ML-r2SCAN+rVV10 predicts that RaOs2F12 (P-1) has a m_h* of 28.6 m_0. ML-r2SCAN with hybrid band edges predicts that the Sc0.9Pr0.1O1.5–ML MoTe2 interface (remark: a learned potential made the glass; this method failed a lab check; 4f levels left out) has a conduction band offset (Sc0.9Pr0.1O1.5 minus MoTe2) of 2.46 eV. ML-r²SCAN predicts that tetragonal CrCdF6 (I-4, tetragonal) has a m_e* of 17.8 m_0. ML-r²SCAN predicts that hexagonal CoTa(10-11) (P-62m, hexagonal) has a work function Φ of 4.36 eV.